# Predictions of a model fitted to DFT for possibly hypothetical materials (not first-principles results)

Calculations on the (10-12) surface of Sc12S14O7 [P-6m2] with ML-r²SCAN+rVV10 yield a surface energy γ of 0.88 J m-2.
Calculations on C2/m Nb6C5(021) on Pnma Sb2S3(100) with ML-r²SCAN+rVV10 with HSE06 band edges (remark: this method failed a lab check) yield a ΦBn of 0.64 eV.
With ML-r2SCAN, we obtain for the tricalcium aluminate (02-21) surface [R3c] (from the bulk band edges) an IP of 5.32 eV.
With ML-r²SCAN with HSE06 band edges, we obtain for O vacancy in TiSnO4 [P2/c] (remark: further charges may be stable) a (+1/0) donor level above the valence band of 3.13 eV.